{"formula": "silicon zirconium aluminum oxynitride glass (Si0.64Zr0.25Al0.11O0.369N1.051)", "xc": "ML-r2SCAN+rVV10", "remark": "a learned potential made the glass", "formation energy [eV/atom]": -1.71}
{"formula": "a-Ge₂₀Te₁₈Se₁₉S₄₃ (at.%)", "xc": "ML-r2SCAN+rVV10", "remark": "a learned potential made the glass", "formation energy [eV/atom]": -0.13}
{"formula": "amorphous Ba79Si12Ta9 oxide", "xc": "ML-r2SCAN+rVV10", "remark": "a learned potential made the glass", "formation energy [eV/atom]": -3.08}
{"formula": "Te0.51La0.49 glass", "xc": "ML-r2SCAN+rVV10", "remark": "a learned potential made the glass", "formation energy [eV/atom]": -1.45}
{"formula": "amorphous As12Nb88", "xc": "ML-r2SCAN+rVV10", "remark": "a learned potential made the glass", "formation energy [eV/atom]": -0.07}
{"formula": "Hf0.64Y0.17Mg0.14Al0.05O1.75 glass", "xc": "ML-r2SCAN+rVV10", "remark": "a learned potential made the glass", "formation energy [eV/atom]": -3.66}
{"formula": "Si0.62B0.24Zr0.14O1.88 glass", "xc": "ML-r2SCAN+rVV10", "remark": "a learned potential made the glass", "formation energy [eV/atom]": -2.95}
{"formula": "silicon aluminum oxynitride glass (Si0.8Al0.2O1.051N0.566)", "xc": "ML-r2SCAN+rVV10", "remark": "a learned potential made the glass", "formation energy [eV/atom]": -2.24}
{"formula": "SiCNH glass (atomic ratio Si:C:N:H = 16:18:34:32, 2.171 g/cm3)", "xc": "ML-r2SCAN+rVV10", "remark": "a learned potential made the glass", "formation energy [eV/atom]": -0.53}
{"formula": "C0.55Ni0.45 glass (2.342 g/cm3)", "xc": "ML-r2SCAN+rVV10", "remark": "a learned potential made the glass", "formation energy [eV/atom]": 0.47}
{"formula": "In0.6Zn0.27Ge0.07Sn0.06O1.43 glass", "xc": "ML-r2SCAN+rVV10", "remark": "a learned potential made the glass", "formation energy [eV/atom]": -1.73}
{"formula": "hafnium strontium oxynitride glass (Hf0.56Sr0.44O0.624N0.624)", "xc": "ML-r2SCAN+rVV10", "remark": "a learned potential made the glass", "formation energy [eV/atom]": -2.47}
{"formula": "Si0.61Nb0.32Zr0.05Ti0.02O2.16 glass", "xc": "ML-r2SCAN+rVV10", "remark": "a learned potential made the glass", "formation energy [eV/atom]": -2.94}
{"formula": "glassy Zr0.55Ti0.29Si0.1Ta0.06", "xc": "ML-DFT (r2SCAN)", "remark": "a learned potential made the glass", "formation energy [eV/atom]": -0.05}
{"formula": "Y0.57Hf0.28Zr0.15O1.72 glass", "xc": "ML-r2SCAN+rVV10", "remark": "a learned potential made the glass", "formation energy [eV/atom]": -3.77}
{"formula": "Hf0.78La0.11Lu0.11Ox glass", "xc": "ML-r2SCAN+rVV10", "remark": "a learned potential made the glass", "formation energy [eV/atom]": -3.76}